* Fe₂CoIr₉ (111) in P4/mmm: ML-r2SCAN work function 4.99 eV
* Ta₃Co₃Sb₄ in I-43d: ML-r2SCAN shear modulus 74 GPa